Estimated by a model fitted to DFT

Within surrogate HSE06, a complex of lanthanum substituting for silicon and substitutional phosphorus on the silicon sublattice in orthorhombic Si2N2O is found to have a pair binding energy for a Fermi level at the valence band's top of 0.1 eV. Mg occupying one C site paired with one Fe atom in an interstitial position at nearest-neighbour distance in C (space group Fd-3m) was studied in surrogate HSE06 (remark: shallow levels aren't counted), where its +1/0 level below the conduction band minimum equals 3.62 eV. A single Al atom replacing Hf immediately neighbouring the Ca_Hf substitutional defect in HfZrO4 (space group Pc) (an ordered alloy) was studied in surrogate HSE06, where its Fermi-level-dependent binding energy at the conduction band's bottom equals -0.06 eV. Interstitial Co atoms in the 0 charge state in ZnSe (zinc-blende) was studied in ML-predicted r2SCAN, where its migration enthalpy equals 0.39 eV. The 1NN complex of a single Si interstitial with substitutional Ga on the Si site in β-Si3N4 was studied in ML-HSE06, where its binding energy for E_F pinned at the valence band's top equals 1.18 eV. Substitutional Mg on the Si sublattice next to Te substituting for O in α-quartz SiO2 (space group P3221) was studied in ML-estimated HSE06 (remark: shallow levels aren't counted), where its charge transition level (0/-1) below the conduction band minimum equals 3.51 eV. Ge on In's site next to Sc on In's site in bixbyite In2O3 was studied in ML-predicted HSE06, where its charge-conserving binding energy for Ge_In(+1) + Sc_In(+1) → Ge_In–Sc_In(+2) equals -0.05 eV. Within surrogate HSE06, the nearest-neighbour configuration of a single Sc atom replacing Ge and substitutional Y on the Ge site in rutile GeO2 is found to have a complex binding energy for total charge 0 of 0.74 eV. Within ML-predicted HSE06, the Be_Si-Pd_Si complex in 4H-SiC is found to have a fixed-charge binding energy (q = -1) of 0.49 eV. Within ML-predicted HSE06, the +5 state of As_i in bixbyite Sc2O3 is found to have a kinetic barrier to long-range diffusion of 2.34 eV. Interstitial F directly beside C at a site normally held by Al in theta-Al2O3 was studied in ML-predicted HSE06, where its neutral-state association energy equals 4.83 eV. Fe substituting for Ga directly beside substitutional Hf on the In site in crystalline InGaZnO4, with Ga and Zn ordered in rows was studied in ML-HSE06, where its pair binding energy at total charge +1 equals 0.08 eV. The Mn_Hf-K_i complex in monoclinic HfO2 was studied in surrogate HSE06 (remark: shallow levels aren't counted), where its 0/-1 level, VBM-referenced equals 2.54 eV. The Sb interstitial in the +1 charge state in GaP (zinc-blende) was studied in ML-r2SCAN, where its diffusion barrier equals 0.89 eV. Within surrogate HSE06, a nearest-neighbor pair of a Nb_Ga substitution and lithium on the gallium site in zinc-blende GaAs (space group F-43m) is found to have a binding energy (attraction positive) for Li_Ga(-2) + Nb_Ga(+2) → Li_Ga–Nb_Ga(0) of 1.19 eV. Within ML-HSE06, Mo on In's site next to Na on In's site in zinc-blende InP is found to have a binding energy at E_F = the valence band's top of 1.03 eV. Zn on Cu moving with a neighbouring V_Cu in fcc Cu was studied in surrogate r2SCAN, where its migration barrier equals 0.84 eV. Within surrogate HSE06, a complex of Sr on the B sublattice and one Si atom in place of a host N atom at nearest-neighbour separation in hexagonal BN (remark: shallow levels aren't counted) is found to have a +3/+2 charge-state transition energy above the VBM of 0.94 eV. One H atom in an interstitial position paired with an extra Ni atom between lattice sites at nearest-neighbour distance in hexagonal GaN was studied in ML-HSE06, where its fixed-charge binding energy (q = +3) equals -0.9 eV. The Al_Ga-Mn_Ga complex in β-Ga2O3 (space group C2/m) was studied in ML-predicted HSE06, where its binding energy of the +2 complex equals -0.02 eV. A single C interstitial and K substituting for Mg on neighbouring sites in rock-salt MgO was studied in ML-HSE06, where its binding energy for all-neutral constituents equals 3.62 eV. Ge at a site normally held by Si and Pt at a site normally held by Si on neighbouring sites in silicon was studied in ML-estimated HSE06 (remark: shallow levels aren't counted), where its energy of the +2/+1 transition above the valence band top equals 0.01 eV. Substitutional Ag on the Cd site and interstitial K side by side in zinc-blende CdTe was studied in surrogate HSE06, where its binding energy evaluated at the valence band's top equals 0.29 eV. Within ML-predicted HSE06, a complex of germanium substituting for silicon and an In_Si substitution in zircon-type HfSiO4 is found to have a binding energy when E_F lies at the conduction band's bottom of -0.37 eV. Ge migration by the interstitial mechanism in Y3Al5O12 (space group Ia-3d) (garnet, charge +4) was studied in ML-HSE06, where its energy barrier for diffusion (excluding formation) equals 1.45 eV. Within ML-HSE06, the nearest-neighbour configuration of substitutional Mg on the Ti site and Mn at an interstitial site in anatase (TiO2) (remark: shallow levels aren't counted) is found to have a ε(+2/+1) referenced to the valence band edge of 2.01 eV. Within ML-predicted HSE06, the -1 state of vacancy-mediated Ga_As (V_As partner) in AlAs (zinc-blende) is found to have a migration energy of 2.65 eV. Within ML-estimated r2SCAN, Sb substituting Sn and migrating via a Sn vacancy [-3] in rutile SnO2 is found to have a migration barrier of 3.11 eV. Within ML-predicted HSE06, a Cu_i interstitial beside substitutional Br on the Sb sublattice in zinc-blende GaSb is found to have a binding energy (attraction positive) for Br_Sb(0) + Cu_i(+1) → Br_Sb–Cu_i(+1) of 0.27 eV. Within surrogate r2SCAN, interstitial Ta diffusion in ZrO2 (space group P42/nmc) (tetragonal, charge +4) is found to have a migration energy of 2.53 eV. Ti atom at an interstitial site in the 0 charge state in rhombohedral YOF was studied in surrogate r2SCAN, where its diffusion barrier equals 1.6 eV. The B-on-Zn substitution and S on the O sublattice side by side in wurtzite ZnO was studied in estimated HSE06, where its Fermi-level-dependent binding energy at the conduction band's bottom equals 0.39 eV.